ML estimates for real and hypothetical materials

According to an ML model of a dielectric-dependent hybrid + spin-orbit coupling, the SrxCa1−xTiO3 (x = 0.5)–NaTaxNb1−xO3 (x = 0.25) heterointerface, (001) orientation, at the in-plane lattice constant of KTa0.5Sb0.5O3 (remark: this method failed a lab check) has a hole barrier from the first layer into the second of 0.2 eV.
At the ML model of a dielectric-dependent hybrid + spin-orbit coupling level, the PbHfO3–NaTaO3 heterointerface, (001) orientation, at the in-plane lattice constant of PrScO3 (remark: this method failed a lab check) shows a hole barrier from the first layer into the second of 0.9 eV.
At the ML model of a dielectric-dependent hybrid + spin-orbit coupling level, the SrTiO3–PbSnxTi1−xO3 (x = 0.25) heterointerface, (001) orientation, at the in-plane lattice constant of SrHfO3 (remark: this method failed a lab check) shows a hole barrier from the first layer into the second of -0.4 eV.
At the ML model of a dielectric-dependent hybrid + spin-orbit coupling level, LaScO3/LaAl0.25Sc0.75O3 on LaSc0.25In0.75O3(001) (remark: this method failed a lab check) shows a hole barrier from the first layer into the second of -0.1 eV.
At the ML model of a dielectric-dependent hybrid + spin-orbit coupling level, the β-(AlxGa1−x)2O3 (x = 0.625)–β-(AlxGa1−x)2O3 (x = 0.25) heterointerface, (010) orientation, at the in-plane lattice constant of β-AlIn0.5Ga0.5O3 (remark: this method failed a lab check) shows a hole barrier from the first layer into the second of -0.2 eV.
According to an ML model of a dielectric-dependent hybrid + spin-orbit coupling, the β-Al1.25In0.5Ga0.25O3–β-Al0.25In0.25Ga1.5O3 heterointerface, (−201) orientation, at the in-plane lattice constant of β-Al0.5Ga1.5O3 (remark: this method failed a lab check) has a hole barrier from the first layer into the second of 0.0 eV.
At the ML model of a dielectric-dependent hybrid + spin-orbit coupling level, the SrZrxTi1−xO3 (x = 0.75)–CaSnO3 heterointerface, (001) orientation, at the in-plane lattice constant of Ba0.5Pb0.5HfO3 (remark: this method failed a lab check) shows a hole barrier from the first layer into the second of 0.4 eV.
According to an ML model of a dielectric-dependent hybrid + spin-orbit coupling, the β-Ga2O3–β-AlGaO3 heterointerface, (010) orientation, at the in-plane lattice constant of β-Al1.25In0.25Ga0.5O3 (remark: this method failed a lab check) has a hole barrier from the first layer into the second of 0.0 eV.
At the ML model of a dielectric-dependent hybrid + spin-orbit coupling level, the SrZrxTi1−xO3 (x = 0.5)–SrHfO3 heterointerface, (001) orientation, at the in-plane lattice constant of Na0.5Ag0.5SbO3 (remark: this method failed a lab check) shows a hole barrier from the first layer into the second of 0.3 eV.
At the ML model of a dielectric-dependent hybrid + spin-orbit coupling level, the PbZrxTi1−xO3 (x = 0.25)–SrSnO3 heterointerface, (001) orientation, at the in-plane lattice constant of BaTiO3 (remark: this method failed a lab check) shows a hole barrier from the first layer into the second of 1.7 eV.
At the ML model of a dielectric-dependent hybrid + spin-orbit coupling level, the NaTaO3–KTaO3 heterointerface, (001) orientation, at the in-plane lattice constant of Ba0.5Ca0.5TiO3 (remark: this method failed a lab check) shows a hole barrier from the first layer into the second of -0.1 eV.
According to an ML model of a dielectric-dependent hybrid + spin-orbit coupling, the SrxCa1−xHfO3 (x = 0.5)–KTaO3 heterointerface, (001) orientation, at the in-plane lattice constant of Sr0.5Ca0.5HfO3 (remark: this method failed a lab check) has a hole barrier from the first layer into the second of -0.4 eV.
According to an ML model of a dielectric-dependent hybrid + spin-orbit coupling, the KTaO3–BaxSr1−xTiO3 (x = 0.5) heterointerface, (001) orientation, at the in-plane lattice constant of CaHf0.75Ge0.25O3 (remark: this method failed a lab check) has a hole barrier from the first layer into the second of -0.5 eV.
At the ML model of a dielectric-dependent hybrid + spin-orbit coupling level, the YScO3–AgTaO3 heterointerface, (001) orientation, at the in-plane lattice constant of SrTi0.5Ge0.5O3 (remark: this method failed a lab check) shows a hole barrier from the first layer into the second of -0.7 eV.
According to an ML model of a dielectric-dependent hybrid + spin-orbit coupling, the β-AlInxGa1−xO3 (x = 0.5)–β-(AlxGa1−x)2O3 (x = 0.25) heterointerface, (010) orientation, at the in-plane lattice constant of β-Al0.25Ga1.75O3 (remark: this method failed a lab check) has a hole barrier from the first layer into the second of -0.1 eV.
According to an ML model of a dielectric-dependent hybrid + spin-orbit coupling, the BaSnO3–KTaxSb1−xO3 (x = 0.25) heterointerface, (001) orientation, at the in-plane lattice constant of CaZr0.5Ge0.5O3 (remark: this method failed a lab check) has a hole barrier from the first layer into the second of 0.1 eV.
At the ML model of a dielectric-dependent hybrid + spin-orbit coupling level, the La0.5Bi0.5Al0.25Sc0.75O3–KxAg1−xTaO3 (x = 0.5) heterointerface, (001) orientation, at the in-plane lattice constant of PrScO3 (remark: this method failed a lab check) shows a hole barrier from the first layer into the second of 0.6 eV.
At the ML model of a dielectric-dependent hybrid + spin-orbit coupling level, the CaZrxTi1−xO3 (x = 0.75)–SrSnO3 heterointerface, (001) orientation, at the in-plane lattice constant of GdScO3 (remark: this method failed a lab check) shows a hole barrier from the first layer into the second of 0.4 eV.
According to an ML model of a dielectric-dependent hybrid + spin-orbit coupling, the LaAlO3–CaGeO3 heterointerface, (001) orientation, at the in-plane lattice constant of LaAlO3 (remark: this method failed a lab check) has a hole barrier from the first layer into the second of 0.3 eV.
According to an ML model of a dielectric-dependent hybrid + spin-orbit coupling, β-AlIn0.5Ga0.5O3/β-Al1.25In0.5Ga0.25O3 on β-In0.25Ga1.75O3(010) (remark: this method failed a lab check) has a hole barrier from the first layer into the second of 0.1 eV.
At the ML model of a dielectric-dependent hybrid + spin-orbit coupling level, the β-AlGaO3–β-AlInxGa1−xO3 (x = 0.5) heterointerface, (010) orientation, at the in-plane lattice constant of β-Al1.25Ga0.75O3 (remark: this method failed a lab check) shows a hole barrier from the first layer into the second of -0.1 eV.
At the ML model of a dielectric-dependent hybrid + spin-orbit coupling level, NaTaO3/K0.5Ag0.5Ta0.75Sb0.25O3 on NdGaO3(001) (remark: this method failed a lab check) shows a hole barrier from the first layer into the second of -0.5 eV.
According to an ML model of a dielectric-dependent hybrid + spin-orbit coupling, AgNbO3/KTaO3 on Sr0.5Pb0.5Ti0.75Ge0.25O3(001) (remark: this method failed a lab check) has a hole barrier from the first layer into the second of 1.0 eV.
According to an ML model of a dielectric-dependent hybrid + spin-orbit coupling, KNb0.5Sb0.5O3/AgTaO3 on Ba0.5Ca0.5SnO3(001) (remark: this method failed a lab check) has a hole barrier from the first layer into the second of -0.8 eV.
At the ML model of a dielectric-dependent hybrid + spin-orbit coupling level, the β-Al0.5In0.25Ga1.25O3–β-(AlxIn1−x)2O3 (x = 0.75) heterointerface, (010) orientation, at the in-plane lattice constant of β-In0.5Ga1.5O3 (remark: this method failed a lab check) shows a hole barrier from the first layer into the second of 0.4 eV.
According to an ML model of a dielectric-dependent hybrid + spin-orbit coupling, the PbTiO3–LaxY1−xScO3 (x = 0.5) heterointerface, (001) orientation, at the in-plane lattice constant of PbSn0.75Ti0.25O3 (remark: this method failed a lab check) has a hole barrier from the first layer into the second of 1.1 eV.
At the ML model of a dielectric-dependent hybrid + spin-orbit coupling level, the β-(AlxGa1−x)2O3 (x = 0.25)–β-Al0.5In0.25Ga1.25O3 heterointerface, (010) orientation, at the in-plane lattice constant of β-Al0.25Ga1.75O3 (remark: this method failed a lab check) shows a hole barrier from the first layer into the second of 0.0 eV.
According to an ML model of a dielectric-dependent hybrid + spin-orbit coupling, the YScO3–LaAlxIn1−xO3 (x = 0.5) heterointerface, (001) orientation, at the in-plane lattice constant of NaNbO3 (remark: this method failed a lab check) has a hole barrier from the first layer into the second of 0.1 eV.
According to an ML model of a dielectric-dependent hybrid + spin-orbit coupling, the β-AlGaO3–β-Ga2O3 heterointerface, (−201) orientation, at the in-plane lattice constant of β-Al1.5In0.25Ga0.25O3 (remark: this method failed a lab check) has a hole barrier from the first layer into the second of -0.2 eV.
At the ML model of a dielectric-dependent hybrid + spin-orbit coupling level, the β-AlGaO3–β-AlInxGa1−xO3 (x = 0.25) heterointerface, (−201) orientation, at the in-plane lattice constant of β-Ga2O3 (remark: this method failed a lab check) shows a hole barrier from the first layer into the second of -0.1 eV.
At the ML model of a dielectric-dependent hybrid + spin-orbit coupling level, the LaLuO3–BaHfxSn1−xO3 (x = 0.5) heterointerface, (001) orientation, at the in-plane lattice constant of LaAl0.5Ga0.5O3 (remark: this method failed a lab check) shows a hole barrier from the first layer into the second of 1.1 eV.
According to an ML model of a dielectric-dependent hybrid + spin-orbit coupling, BaSnO3/Ba0.5Sr0.5ZrO3 on BaSn0.5Ti0.5O3(001) (remark: this method failed a lab check) has a hole barrier from the first layer into the second of -0.2 eV.